# Predictions of a model fitted to DFT for materials that may not exist (not first-principles results)

When the MgGeN2(100)/AlF3(10-14) interface is calculated with ML-r2SCAN+rVV10 with HSE06 band edges, the valence-band offset (MgGeN2 minus AlF3) is 4.60 eV.